Surrogate-model predictions

ML-HSE06 gives the complex formed by interstitial Li and substitutional Ca on the Al site in α-Al2O3 an E_bind (p-type limit, E_F = E_v, > 0 is attractive) of -0.19 eV.

surrogate r2SCAN predicts that As migration by the vacancy mechanism in Si (Fd-3m) (diamond-cubic, on Si's site, paired with a vacancy of Si, charge +1) has a migration barrier of 1.08 eV.

ML-estimated HSE06 predicts that Nb interstitial migration in ordered crystalline GaInO4Zn (q = +1) has a migration barrier of 1.1 eV.

surrogate HSE06 predicts that the complex formed by interstitial F and substitutional Zn on the Ga site in GaP has an E_bind (Zn(Ga)⁻ + F(i)⁻ -> (Zn(Ga)–F(i))²⁻, > 0 is attractive) of -0.37 eV.

ML-HSE06 gives the complex formed by interstitial Na and substitutional Mg on the Si site in alpha-quartz O2Si an E_bind (p-type limit, E_F = E_v, > 0 is attractive) of 0.1 eV.

ML-predicted HSE06 gives the complex formed by a La-site vacancy and substitutional As on the O site in rhombohedral AlLaO3 (R-3c, rhombohedral) an E_bind (neutral pair from neutral constituents, > 0 is attractive) of 6.98 eV.

ML-predicted HSE06 gives Sn on Ge's site next to interstitial F in diamond-cubic Ge (Fd-3m) an E_bind (Sn(Ge)⁰ + F(i)⁺ -> (Sn(Ge)–F(i))⁺, > 0 is attractive) of -0.02 eV.

estimated HSE06 gives the In–vacancy pair moving on the Zn sublattice in OZn (q = -1) a migration barrier of 1.27 eV.

estimated HSE06 predicts that the complex formed by substitutional Sc on the Si site and substitutional Hf on the Si site in beta-N4Si3 has an E_bind (Hf(Si)²⁻ + Sc(Si)⁻ -> (Hf(Si)–Sc(Si))³⁻, > 0 is attractive) of -0.67 eV.

ML-HSE06 predicts that the complex formed by substitutional Be on the Zr site and substitutional Ba on the Zr site in m-O2Zr has an E_bind (Fermi level at the host's own trapped hole's level, > 0 is attractive) of 0.96 eV.

ML-predicted HSE06 gives the complex formed by substitutional Pd on the Si site and substitutional P on the Ge site in zinc-blende GeSi (F-43m, cubic) (alloy in an ordered configuration) an E_bind (neutral pair from neutral constituents, > 0 is attractive) of 1.36 eV.

ML-estimated HSE06 predicts that the complex formed by substitutional Si on the B site and substitutional Na on the B site in hexagonal BN has an E_bind (neutral pair from neutral constituents, > 0 is attractive) of 3.29 eV.

surrogate HSE06 predicts that Ti interstitial migration in InP (q = 0) has a migration barrier of 1.23 eV.

surrogate HSE06 predicts that the complex formed by substitutional N on the O site and substitutional N on the O site in HfO2 (Pca21, orthorhombic) has an E_bind (E_F = E_v + E_g/2, > 0 is attractive) of -0.22 eV.

surrogate HSE06 gives the complex formed by substitutional Sc on the Be site and substitutional B on the Be site in wurtzite BeO (P63mc, hexagonal) an E_bind (p-type limit, E_F = E_v, > 0 is attractive) of -0.51 eV.

ML-predicted HSE06 predicts that P on O's site next to Y on Zr's site in HfZrO4 (Pc) (an ordered alloy) has an E_bind (P(O)⁺ + Y(Zr)⁻ -> (P(O)–Y(Zr))⁰, > 0 is attractive) of 0.3 eV.

surrogate HSE06 gives the complex formed by substitutional S on the As site and substitutional Na on the Ga site in AsGa an E_bind (Na(Ga)⁻ + S(As)⁺ -> (Na(Ga)–S(As))⁰, > 0 is attractive) of 1.05 eV.

surrogate HSE06 gives the complex formed by substitutional Ta on the Si site and substitutional Be on the Si site in 4H-CSi (P63mc, hexagonal) an E_bind (Be(Si)⁻ + Ta(Si)⁺ -> (Be(Si)–Ta(Si))⁰, > 0 is attractive) of 0.79 eV.

ML-r2SCAN gives Lu migration by the interstitial mechanism in Ga2O3 (C2/m) (β-phase, charge +3) a migration barrier of 1.25 eV.

ML-HSE06 gives the complex formed by substitutional Mg on the In site and substitutional Be on the In site in bixbyite In2O3 (Ia-3, cubic) an E_bind (Be(In)⁺ + Mg(In)⁺ -> (Be(In)–Mg(In))²⁺, > 0 is attractive) of 0.83 eV.

ML-r2SCAN predicts that Ru interstitial migration in GaN (q = 0) has a migration barrier of 1.36 eV.

ML-predicted HSE06 gives the complex formed by substitutional Y on the Sn site and substitutional Cd on the Sn site in romarchite (OSn) an E_bind (Cd(Sn)⁰ + Y(Sn)⁺ -> (Cd(Sn)–Y(Sn))⁺, > 0 is attractive) of 0.09 eV.

ML-estimated HSE06 predicts that the complex formed by interstitial Li and a S antisite on the Zn site in zinc-blende SZn (remark: shallow levels aren't counted) has an ε(2+/+) − E_v of 0.1 eV.

estimated HSE06 predicts that Mg on Ce's site next to N on O's site in ceria (CeO2) (Fm-3m) (remark: shallow levels aren't counted) has an ε(3+/2+) − E_v of 1.66 eV.